Machine-learning estimates, not calculations

We ran surrogate r2SCAN+rVV10 on a NaCl-type LaBi(100)/tetragonal BaHfN₂(001) stack (remark: this method failed a lab check: work of separation) and found that its work of separation is 0.62 J/m².

When P-3m1 SiTe2(0001) on R-3c InF3(01-12) is calculated with surrogate r2SCAN+rVV10 (remark: this method failed a lab check: work of separation), the work of separation is 0.22 J/m².

We ran surrogate r2SCAN+rVV10 on a NaCl-type ErAs(100)/orthorhombic Sr₂SnS₄(100) stack (remark: this method failed a lab check: work of separation) and found that its work of separation is 0.53 J/m².

We ran surrogate r2SCAN+rVV10 on a cubic YPd₃(111)/orthorhombic CrB(010) stack and found that its work of separation is 3.2 J/m².

We ran surrogate r2SCAN+rVV10 on a hexagonal Zn(0001)/orthorhombic IrGe(011) stack and found that its work of separation is 1.91 J/m².

When a perovskite Ti₃AlN(100)/orthorhombic PbZrO₃(001) stack is calculated with surrogate r2SCAN+rVV10 (remark: this method failed a lab check: work of separation), the work of separation is 2.97 J/m².

We ran surrogate r2SCAN+rVV10 on a tetragonal Nb₅Si₃(100)/tetragonal InBi(001) stack and found that its work of separation is 2.33 J/m².

When a pyrite-type CuS₂(110)/orthorhombic PtGe(101) stack is calculated with surrogate r2SCAN+rVV10, the work of separation is 1.27 J/m².

We ran surrogate r2SCAN+rVV10 on a bcc Nb(100)/orthorhombic SiSe₂(010) stack (remark: this method failed a lab check: work of separation) and found that its work of separation is 2.53 J/m².

We ran surrogate r2SCAN+rVV10 on P63mc CdSe(11-20) on F-43m BeSe(100) and found that its work of separation is 0.92 J/m².

When Pnma TiSi(001) on P63mc AlN(0001)A is calculated with surrogate r2SCAN+rVV10 (remark: this method failed a lab check: work of separation), the work of separation is 2.71 J/m².

When a CrB-type NiB(010)/pyrite-type PdAs₂(110) stack is calculated with surrogate r2SCAN+rVV10, the work of separation is 1.74 J/m².

We ran surrogate r2SCAN+rVV10 on an orthorhombic BiTi₈O₇(010)/tetragonal AgLaOS(001) stack (remark: this method failed a lab check: work of separation) and found that its work of separation is 1.24 J/m².

When a CrB-type NiB(010)/orthorhombic AgCu₂PS₄(010) stack is calculated with surrogate r2SCAN+rVV10 (remark: this method failed a lab check: work of separation), the work of separation is 1.21 J/m².

When Cmcm Pd3Te2(010) on Cmce Ga(001) is calculated with surrogate r2SCAN+rVV10, the work of separation is 1.89 J/m².

When an orthorhombic Pt₃Ge₂(001)/tetragonal TiAl(001) stack is calculated with surrogate r2SCAN+rVV10, the work of separation is 4.4 J/m².

When an α-Pt₂Si(101)/tetragonal SrMoO₄(112) stack is calculated with surrogate r2SCAN+rVV10 (remark: this method failed a lab check: work of separation), the work of separation is 0.67 J/m².

When Pnma Ir3Si4(100) on P-3m1 ThCu2P2(10-11) is calculated with surrogate r2SCAN+rVV10 (remark: this method failed a lab check: work of separation), the work of separation is 2.03 J/m².

We ran surrogate r2SCAN+rVV10 on a tetragonal TiAl(101)/β-Mo₂N(001) stack and found that its work of separation is 3.59 J/m².

When a hexagonal MoS₂(0001)/chalcopyrite CuInTe₂(103) stack is calculated with surrogate r2SCAN+rVV10, the work of separation is 0.19 J/m².

When a tetragonal TiH₂(101)/orthorhombic NiSi(011) stack is calculated with surrogate r2SCAN+rVV10, the work of separation is 2.37 J/m².

We ran surrogate r2SCAN+rVV10 on a β-Mo₂N(001)/cubic SrF₂(110) stack (remark: this method failed a lab check: work of separation) and found that its work of separation is 0.77 J/m².

We ran surrogate r2SCAN+rVV10 on a cubic CoSi₂(111)/NaCl-type HoS(100) stack and found that its work of separation is 1.7 J/m².

We ran surrogate r2SCAN+rVV10 on a hexagonal Mg(0001)/cubic Li₃Sb(111) stack (remark: this method failed a lab check: work of separation) and found that its work of separation is 0.61 J/m².